Rough figures, taken from calculations and perturbed at random.

Note that the approximate HSE06 (VASP, unrelaxed, k points: 2) segregation energy from the bulk for substitutional Ga on Si site 2 of plane 2, with 4 Si nearest neighbors, in sample 4 of an amorphous Ti0.33Si0.67 contact to Si is -0.7 eV.
The approximate r2SCAN functional places the unrelaxed work of separation for a-ZrO2 with a Ti3Pt metal gate (remark: a learned potential made the glass) at about 4.12 J/m².
Note that the approximate r2SCAN transition level above valence band (+2/+1) for B on Si's site next to P on Si's site in HfSiO4 (I41/amd) is about -0.30 eV.
The approximate HSE06 functional places the binding energy (positive if they attract) (N_O(+2) + Ti_Hf(0) → N_O–Ti_Hf(+2)) for N at the O position neighboring Ti at the Hf position (N_O–Ti_Hf) in baddeleyite-type hafnium oxide at about 0.82 eV.
The approximate r2SCAN+rVV10 with HSE06 band edges data give the hole barrier for fcc Pd (111)/orthorhombic BaGeO3 (001) (remark: this method failed a lab check: a barrier's change between two metals on one substrate) as 3.6 eV.
Approximate r2SCAN | diffusion of the Cr_Mo-Vac_Mo complex in bcc molybdenum | migration barrier (in all three dimensions) | 1.30 eV
Note on substitutional Tl on Ge or Si sites at the Si0.75Ge0.25/Si(110) interface (1.19×10¹⁴ per cm²) (remark: the alloy is an ordered stand-in): partition energy (inside Si0.75Ge0.25 less inside Si) with approximate HSE06 is -0.14 eV.
Here the binding energy (positive if they attract) (between neutral defects) for a La vacancy defect neighboring a H interstitial defect (Vac_La–H_i) in A-lanthanum oxide (remark: the host may rearrange around v_La–H_i(0); the host may rearrange around v_La(0)) is given by approximate HSE06 as 5.42 eV.
